Values estimated by a neural network for real and hypothetical materials:

AlRh on amorphous HfO2 with 7 O/nm² between them by ML-DFT (r2SCAN) (remark: a learned potential made the glass; this method failed a lab check) -> effective work function 4.46 eV
crystalline W3Zr on amorphous ZrO2 by ML-DFT (r2SCAN) (remark: a learned potential made the glass; this method failed a lab check) -> effective work function 3.76 eV
crystalline Mo3Ru on amorphous HfSiO4 by ML-DFT (r2SCAN) (remark: a learned potential made the glass; this method failed a lab check) -> effective work function 4.36 eV
amorphous Al2O3/Os3Lu interface by ML-DFT (r2SCAN) (remark: a learned potential made the glass; this method failed a lab check) -> effective work function 3.74 eV
VSi on amorphous HfSiO4 by ML-DFT (r2SCAN) (remark: a learned potential made the glass; this method failed a lab check) -> effective work function 4.39 eV
amorphous ZrO2/largely disordered LaSn interface, with 7 interfacial O atoms per nm² by ML-DFT (r2SCAN) (remark: a learned potential made the glass; this method failed a lab check) -> effective work function 3.67 eV
largely disordered Tl3Zr on amorphous HfO2 with 7 O/nm² between them by ML-DFT (r2SCAN) (remark: a learned potential made the glass; this method failed a lab check) -> effective work function 4.37 eV
amorphous Al2O3/crystalline Ta3W interface by ML-DFT (r2SCAN) (remark: a learned potential made the glass; this method failed a lab check) -> effective work function 4.07 eV
amorphous SiO2/MgNi interface by ML-DFT (r2SCAN) (remark: a learned potential made the glass; this method failed a lab check) -> effective work function 3.37 eV
amorphous Al2O3/Mn3Mo interface by ML-DFT (r2SCAN) (remark: a learned potential made the glass; this method failed a lab check) -> effective work function 4.12 eV
amorphous HfO2/CoPb interface by ML-DFT (r2SCAN) (remark: a learned potential made the glass; this method failed a lab check) -> effective work function 4.21 eV
amorphous HfO2/CaOs interface by ML-DFT (r2SCAN) (remark: a learned potential made the glass; this method failed a lab check) -> effective work function 3.30 eV